fcc Au(111) on an orthorhombic As2O5(101) substrate was studied in ML-r2SCAN+rVV10 with HSE06 band edges (remark: this method failed a lab check), where its Schottky barrier to the conduction band equals 0.86 eV. Within an ML model of a dielectric-dependent hybrid + SOC, the junction between AgTaO3 and PbSnO3, strained to GdScO3 (001) (remark: this method failed a lab check) is found to have a conduction-band offset (PbSnO3 minus AgTaO3) of -0.16 eV. Within ML-DFT-r2SCAN, Ta0.76Zr0.13B0.07Si0.04 glass (remark: a learned potential made the glass) is found to have a formation energy per atom (E_form) of 0.05 eV per atom. Within ML-DFT-r2SCAN, Zn3Te2S in P21 is found to have a high-frequency dielectric constant ε∞ (r2SCAN) of 7.13. amorphous Al0.56Sc0.33P0.11O1.61 was studied in ML-DFT-r2SCAN (remark: a learned potential made the glass), where its static relative permittivity equals 10.7. Hf3Nb3Al3Ge2B16 in Pm was studied in ML-DFT-r2SCAN, where its E_form equals -0.57 eV per atom. Within ML-DFT-r2SCAN, a dilute Ni solute in Pt in Fm-3m is found to have a dissolution energy from the elemental solute of -0.39 eV. SrIr2GeS4 in I222 was studied in ML-r2SCAN+rVV10, where its K0 equals 82 GPa.